Approximate values: calculated results with some random noise added.

Question: For the W Σ3(112) GB with Si substituting for W at the tight site in a 2× supercell, what is the segregation energy per defect in approximate r2SCAN (Ansatz, relaxing)? Answer: about -0.35 eV.
With the approximate r2SCAN+rVV10 with HSE06 band edges functional, the hole barrier for the YPt2(111)/HfS2(0001) contact (remark: this method failed a lab check: a barrier's change between two metals on one substrate) works out to 1.38 eV.
The entry for Mo hopping between interstitial positions in bixbyite Sc2O3 (charge state +2, unpaired electrons: 2) records the approximate HSE06 hybrid DFT migration barrier (in all three dimensions) as 2.74 eV.
Modelling a P-for-C substitution next to a N interstitial defect (P_C–N_i) in 4H-SiC (remark: N_i can rearrange into a lower defect) with approximate HSE06 hybrid DFT, one finds that the binding energy (positive if they attract) (P_C(+1) + N_i(-1) → P_C–N_i(0)) is about 0.4 eV.
In approximate r2SCAN meta-GGA, the migration barrier (along [0 1 0]) associated with diffusion of the Mo_Ni-V_Ni complex in orthorhombic NiSi is 2.61 eV.
For a film of Rb2S(110) on Sr3GaN3(10-11), approximate r2SCAN+rVV10 with HSE06 band edges gives the valence offset (film less substrate) as about -1.0 eV.
Modelling a Cl-for-O substitution next to a H interstitial defect (Cl_O–H_i) in Cu2O (Pn-3m, cubic) with approximate HSE06 hybrid DFT, one finds that the transition level above valence band (+1/0) is 0.62 eV.
Entry for B on C's site next to P on C's site in 4H-SiC (P63mc): approximate HSE06 hybrid DFT binding energy (positive if they attract) (B_C(-1) + P_C(+1) → B_C–P_C(0)) = 0.19 eV.
Based on approximate r2SCAN meta-GGA, the migration barrier (along [0 0 1]) for Hf hopping between interstitial positions in corundum Al2O3 (charge state +2) is estimated at about 3.0 eV.
Property: conduction offset (film less substrate); system: a film of InPO4(011) on rhombohedral LaAlO3(01-12); approximate r2SCAN+rVV10 with HSE06 band edges value: about -1.29 eV.
According to approximate r2SCAN+rVV10 with HSE06 band edges, the conduction offset (film less substrate) for a film of CoAl2O4(100) on LiF(100) equals -4.6 eV.
The value we adopt for the approximate r2SCAN meta-GGA lowest energy found relative to the nearest pair (charge -3, 5.08 Å apart) of a P-for-S substitution next to a Ti-for-Mo substitution (PS–TiMo) in 2H-MoS2 (remark: P_S–Ti_Mo(-3) may not be converged) is -0.7 eV.
Note on interstitial O next to interstitial O in HfZrO4 (Pc, an ordered alloy): binding energy (positive if they attract) (between neutral defects) with approximate HSE06 hybrid DFT is -0.36 eV.
Question: For a F-for-O substitution next to a Mg-for-Hf substitution (FO–MgHf) in o-HfO2 (Pca21, orthorhombic) (remark: the host may rearrange around Mg_Hf(0)), what is the binding energy (positive if they attract) (between neutral defects) in approximate HSE06 hybrid DFT? Answer: about 5.48 eV.
We consider Bi on F-terminated diamond(111) (remark: this method failed its lab check), for which the approximate r2SCAN with HSE06 band edges hole barrier is 4.59 eV.
Approximate HSE06 hybrid DFT | a substitutional Be dopant next to a substitutional N dopant (BeC–NC) in C (Fd-3m, cubic) | transition level above valence band (0/-1) | about 1.1 eV
